Machine-learning estimates, not calculations

- Fm-3m YH2(111) on Pnnm FeSe2(010): ML-estimated r2SCAN+rVV10 (remark: this method failed a lab check: work of separation) ideal work of separation 1.57 J m⁻²
- film of Cr (110) [Im-3m] on TaB$_{2}$ (10-12) [P6/mmm]: ML-estimated r2SCAN+rVV10 ideal work of separation 4.65 J m⁻²
- film of Ti$_{8}$C$_{5}$ (01-12) [R-3m] on CdSe (100) [F-43m]: ML-estimated r2SCAN+rVV10 (remark: this method failed a lab check: work of separation) ideal work of separation 2.31 J m⁻²
- film of YCo$_{5}$ (10-10) [P6/mmm] on Pt$_{2}$Si$_{3}$ (0001) [P6$_{3}$/mmc]: ML-estimated r2SCAN+rVV10 ideal work of separation 4.13 J m⁻²
- film of V (110) [Im-3m] on Co$_{2}$Al$_{9}$ (011) [P2$_{1}$/c]: ML-estimated r2SCAN+rVV10 ideal work of separation 3.98 J m⁻²
- film of TiSi$_{2}$ (010) [Cmcm] on YPd$_{3}$ (111) [Pm-3m]: ML-estimated r2SCAN+rVV10 ideal work of separation 3.27 J m⁻²
- film of Ca (110) [Fm-3m] on ZrNi$_{3}$ (10-10) [P6$_{3}$/mmc]: ML-estimated r2SCAN+rVV10 ideal work of separation 2.56 J m⁻²
- film of IrO$_{2}$ (100) [P4$_{2}$/mnm] on Gd$_{2}$O$_{3}$ (110) [Ia-3]: ML-estimated r2SCAN+rVV10 (remark: this method failed a lab check: work of separation) ideal work of separation 2.56 J m⁻²
- Pm-3m NbO(100) on Pm-3m HoMg(100): ML-estimated r2SCAN+rVV10 ideal work of separation 2.86 J m⁻²
- film of NdS (100) [Fm-3m] on Sn (101) [I4$_{1}$/amd]: ML-estimated r2SCAN+rVV10 ideal work of separation 1.08 J m⁻²
- film of Au (110) [Fm-3m] on SrMoO$_{4}$ (112) [I4$_{1}$/a]: ML-estimated r2SCAN+rVV10 (remark: this method failed a lab check: work of separation) ideal work of separation 0.6 J m⁻²
- film of KMgH$_{3}$ (100) [Pm-3m] on ZnSiAs$_{2}$ (100) [I-42d]: ML-estimated r2SCAN+rVV10 ideal work of separation 0.95 J m⁻²